## SnFeCoBa (space group No. 216)
ML-r²SCAN results
formation enthalpy with spin-orbit coupling: 0.0 eV per atom